These calculated values have been blurred a little, so none is exact

diamond cubic Si, Se on the Si site | approximate HSE06 | +1/0 level relative to the VBM 0.41 eV
β-Si3N4 in P63/m, Hf_Si substitution next to a vacancy on the nitrogen site | approximate HSE06 | ε(-1/-2) above the valence band maximum 4.84 eV
monoclinic ZrO2, complex of fluorine at an oxygen site and fluorine on the oxygen site | approximate HSE06 | transition level above valence band (+2/+1) 5.13 eV
monoclinic HfO2 in P21/c, F at an O site beside C on the O site | approximate HSE06 | thermodynamic charge transition level (+4/+2) from the valence band 2.94 eV
α-Al2O3, single O interstitial as a nearest neighbour of an interstitial O atom | approximate HSE06 (remark: O_i–O_i(-4) may not be converged) | position of the -2/-4 level above the VBM 4.81 eV
Hf0.5Zr0.5O2 in hafnia's polar orthorhombic form, with Hf and Zr in alternate (001) planes, C atom occupying an O site paired with Y in place of one Zr atom | approximate HSE06 | thermodynamic charge transition level (-1/-2) from the valence band 3.63 eV
α-quartz SiO2, 1NN complex of substitutional Ge on the Si site with C on the O sublattice | approximate HSE06 (remark: C_O–Ge_Si(+3) can rearrange into a lower defect; C_O–Ge_Si(+3) has rearranged away from the named sites; C_O–Ge_Si(+3) may not be converged; C_O–Ge_Si(+2) has rearranged away from the named sites; C_O–Ge_Si can rearrange into a lower defect; the host may rearrange around C_O–Ge_Si(+3)) | +3/+2 level relative to the VBM -0.3 eV
monoclinic Ga2O3, Zn substituting for Ga beside Hf substituting for Ga | approximate HSE06 | thermodynamic charge transition level (+1/0) from the valence band 0.33 eV
4H-SiC in P63mc, nearest-neighbor pair of a P_C substitution and F at a C site | approximate HSE06 | +2/+1 level, VBM-referenced 1.85 eV